In$_8$Bi$_2$Te$_{15}$ (211) (Pmmn, orthorhombic) by ML-r2SCAN meta-GGA → surface energy per unit area 0.2 J m⁻²
MnMo$_7$H$_{11}$SNO$_7$ (P-1, triclinic) by ML-HSE06 hybrid DFT → estimated bandgap 1.9 eV
IrO$_2$(110) contact to BiOCl monolayer by ML-r²SCAN+rVV10 with HSE06 band edges (remark: this method failed a lab check) → Schottky barrier to the conduction band 0.3 eV
Ti$_4$CN$_3$ (R-3m, rhombohedral) by ML-r2SCAN meta-GGA → formation enthalpy -1.7 eV atom⁻¹
LaMnInTe$_3$ (Pnma, orthorhombic), vacant La site by ML-r²SCAN with HSE06 band edges (remark: further charges may be stable) → ε(+/0) − E$_v$ 0.2 eV
MgIrZn (P-6m2) by ML-r2SCAN meta-GGA → plasma energy 5.8 eV
TiHf$_2$Nb (F-43m, cubic) by ML-r2SCAN meta-GGA → bulk modulus B 115 GPa
Ti$_{0.46}$Al$_{0.31}$Ca$_{0.23}$O$_{1.615}$ glass by ML-r²SCAN+rVV10 (remark: a learned potential made the glass) → Young's modulus 108 GPa